# ML estimates for possibly hypothetical materials (not simulated directly)

an ML model of a dielectric-dependent hybrid + SOC run on interface of β-(Al0.625Ga0.375)2O3 with β-(Al0.25Ga0.75)2O3 (substrate: β-AlGaO3(−201)) (remark: this method failed a lab check) finished: CBO (second layer − the first layer) = -0.7 eV
ML-r2SCAN+rVV10 run on orthorhombic TlSc3S5 (Pnma), (010) surface finished: γ_surf = 0.6 J/m2